Surrogate-model predictions for known or invented materials (not simulated directly)

Compound & Symmetry & Theory & L* value \\
\hline
SrPd2Ag2 & I4/mmm & ML-r²SCAN & 75.4 \\